1. film of WSi2 (001) on tetragonal BaTiO3 (100): ML-r²SCAN+rVV10 potential step due to the interface dipole 0.24 eV